formula & space group & case & method & remark & result \\
\hline
cubic Si(110) deposited on monoclinic CoGe(001) & - & - & ML-r2SCAN+rVV10 & this method failed a lab check & work of separation W$_{sep}$ 3.4 J m⁻² \\
Rb$_3$CeU$_2$Se$_6$ & C2/m, no. 12 & - & ML-r2SCAN and r2SCAN+rVV10 & - & static relative permittivity 12 \\
Sr$_4$Al$_7$BiO$_{16}$ & Pnma, no. 62 & - & ML-r2SCAN, quasi-harmonic to first order & - & average linear CTE at 300 K (r2SCAN) 7 ppm/K \\
Ca$_9$TlIn$_{13}$Te$_4$Se$_{34}$ & Amm2, no. 38 & - & ML-r2SCAN+rVV10 & - & incompressibility 42 GPa \\
TlAl$_2$As$_3$ & Cmc2$_1$, no. 36 & - & ML-r2SCAN+rVV10 & - & valence-band hole effective mass 0.5 m_e \\
Ta$_{24}$In$_2$SbSe$_3$(130) slab & Cmcm, no. 63 & - & ML-r2SCAN & - & specific surface energy 1.7 J m⁻² \\
Sn2Se3O8 & Cmmm & - & ML-r2SCAN & without LO-TO splitting & maximum zone-center phonon frequency (no LO-TO splitting) 835 cm⁻¹ \\
AgInTeSe & Cc, no. 9 & nitrogen replacing selenium, optimal growth conditions for forming the defect & ML-r2SCAN+rVV10 with HSE06 band edges & further charges may be stable & formation energy (E$_F$ = E$_g$/2) 3.2 eV \\